1. Fm-3m ScSb(100) on a Pnma Sb2Se3(100) substrate: ML-r2SCAN+rVV10 with HSE06 band edges (remark: this method failed a lab check) n-type Schottky barrier height 0.17 eV